Estimates, from a fitted model

For each compound: ML-estimated formation enthalpy [eV/atom]; ML-estimated highest phonon frequency [cm⁻¹]; ML-estimated characteristic Debye temperature [kelvin]; ML-estimated volume per atom [Å³ per atom]
Ca2LaMg2GaO7, -3.14 696 529 12.5
RhNi2, -0.01 257 445 12.0
ZrO3, -2.89 971 510 11.6
LiSrN, -0.60 611 372 17.3
SiMo2C3, -0.10 799 677 10.7
Eu2H, -0.40 391 170 29
Co0.92O0.98S0.02, -1.29 410 498 9.7
Ga3V, -0.18 290 436 15.1
Ga5Ni, -0.20 265 329 16.2
AgP10, -0.06 548 327 21
ZnTa2, -0.08 240 318 16.8
SnEu, -0.81 126 196 31
Pt0.73Rh0.27, 0.02 204 284 14.7
Pd3SnK6I22, -0.79 206 104 40
Sc6NiGa2, -0.54 275 349 20
TiMnCo2, -0.33 288 437 12.5
Si9Pd2, -0.16 446 474 16.3
NiGeS3, -0.51 443 266 19.0
Ti2CeSr8Se6S8, -2.12 394 252 26
EuRu, -0.12 199 189 23
Co3As, -0.14 305 354 12.0
CoGdO3, -2.59 669 463 10.5
Ge2Rh (#205), -0.39 251 314 16.0
B3S2, -0.50 1077 656 12.6
ZrSb3Cl13, -1.26 370 162 30
IrIn6CeBa8O21, -2.50 715 337 15.7
H8Cu2Br6C3N3, -0.27 2958 187 15.7
Y3EuO6, -3.85 641 435 14.9
Sn2Nd2S7, -1.40 346 293 22
Pb4Br3, -0.59 122 115 33
SrLi2, -0.02 274 197 33
Au11Ca, -0.17 170 160 17.9